Surrogate-model predictions

Task: estimate the ML-predicted r2SCAN+rVV10 result for Ti3SiC2(0001) with a Pd7Se4(110) overlayer.
Answer: work of separation 4.49 J/m²

Q: What does ML-predicted r2SCAN+rVV10 give for P21/c MoO2(10-1) on Fm-3m K2Te(111) (remark: this method failed a lab check: work of separation)?
A: The work of separation is 0.47 J/m².

Task: estimate the ML-predicted r2SCAN+rVV10 result for WC(11-20) with an IrGe(011) overlayer.
Answer: work of separation 3.5 J/m²

Task: estimate the ML-predicted r2SCAN+rVV10 result for CuAu3(111) with a Mo2N(101) overlayer.
Answer: work of separation 4.06 J/m²

Task: estimate the ML-predicted r2SCAN+rVV10 result for SrS(100) with a CaIr2P2(10-10) overlayer.
Answer: work of separation 0.93 J/m²

Q: What does ML-predicted r2SCAN+rVV10 give for Fm-3m Al(110) on I-42d CuInSe2(110) (remark: this method failed a lab check: work of separation)?
A: The work of separation is 1.01 J/m².

Task: estimate the ML-predicted r2SCAN+rVV10 result for I4/mmm NbPd3(112) on Cmc21 Zn2PN3(100) (remark: this method failed a lab check: work of separation).
Answer: work of separation 2.28 J/m²

Q: What does ML-predicted r2SCAN+rVV10 give for YVO4(100) with a TaAs(101) overlayer (remark: this method failed a lab check: work of separation)?
A: The work of separation is 1.26 J/m².

Q: What does ML-predicted r2SCAN+rVV10 give for TiH2(101) with a Tc(10-10) overlayer?
A: The work of separation is 3.64 J/m².

Task: estimate the ML-predicted r2SCAN+rVV10 result for Pt5Se4(001) with a Cu3Au(100) overlayer.
Answer: work of separation 2.05 J/m²

Q: What does ML-predicted r2SCAN+rVV10 give for BaMoO4(101) with a SiO2(110) (I-42d) overlayer?
A: The work of separation is 1.48 J/m².

Task: estimate the ML-predicted r2SCAN+rVV10 result for IrF3(10-11) with a BeSiN2(010) overlayer.
Answer: work of separation 2.18 J/m²

Task: estimate the ML-predicted r2SCAN+rVV10 result for R-3m PtCoO2(0001) on Pnnm Zr2Se(010).
Answer: work of separation 5.71 J/m²

Q: What does ML-predicted r2SCAN+rVV10 give for Ni3P(110) with an AuZn(110) overlayer?
A: The work of separation is 2.39 J/m².

Task: estimate the ML-predicted r2SCAN+rVV10 result for Rh(001)/Ta3N5(011) (remark: this method failed its lab check).
Answer: work of separation 2.57 J/m²

Task: estimate the ML-predicted r2SCAN+rVV10 result for TiSb2(101) with a Co2Si(101) overlayer.
Answer: work of separation 3.01 J/m²

Task: estimate the ML-predicted r2SCAN+rVV10 result for BaAgP(10-10) with a LaTe(100) overlayer (remark: this method failed a lab check: work of separation).
Answer: work of separation 0.82 J/m²

Task: estimate the ML-predicted r2SCAN+rVV10 result for P-6m2 InSe(0001) on Pnma SrZnO2(001).
Answer: work of separation 0.45 J/m²

Task: estimate the ML-predicted r2SCAN+rVV10 result for ZrTe(11-20) with a W5Si3(110) overlayer.
Answer: work of separation 2.61 J/m²

Task: estimate the ML-predicted r2SCAN+rVV10 result for Ti2C(111) with an Y4C5(100) overlayer.
Answer: work of separation 2.45 J/m²

Q: What does ML-predicted r2SCAN+rVV10 give for V(110)/B-terminated VB2(0001) (remark: this method has passed no lab check, and failed one on pairs that react)?
A: The work of separation is 6.68 J/m².

Q: What does ML-predicted r2SCAN+rVV10 give for Bi(0001) on Nb2C(01−12) (anti-CdI2 structure) (remark: this method has passed no lab check, and failed one on pairs that react)?
A: The work of separation is 1.89 J/m².

Q: What does ML-predicted r2SCAN+rVV10 give for Ni3Ge(111) with an Os(10-10) overlayer?
A: The work of separation is 4.79 J/m².

Task: estimate the ML-predicted r2SCAN+rVV10 result for LaTe(100) with a BaPd(010) overlayer.
Answer: work of separation 0.79 J/m²